Estimates for ideal, clean interfaces

- TiSi(001) with a Cr2AlC(0001) overlayer: ML-estimated r2SCAN+rVV10 interfacial work of separation 4.26 J/m2
- RuAl(110) in contact with CuAl2-type Ta2B(101): ML-estimated r2SCAN+rVV10 (remark: this method has passed no lab check, and failed one on pairs that react) interfacial work of separation 4.43 J/m2